These calculated values have been blurred a little, so none is exact

crystal  space group  case  functional  remark  result
polar orthorhombic hafnia  #29  N(O)-Ta(Hf) pair  approximate HSE06  the host may rearrange around N_O–Ta_Hf(+6); N_O–Ta_Hf(+6) may not be converged  transition level above valence band (+6/+4) 0.36 eV
monoclinic zirconium dioxide  -  Hf(Zr)-La(Zr) pair  approximate HSE06  the host may rearrange around La_Zr(+2)  binding energy (positive if they attract) (Hf_Zr(0) + La_Zr(+2) → Hf_Zr–La_Zr(+2)) 0.08 eV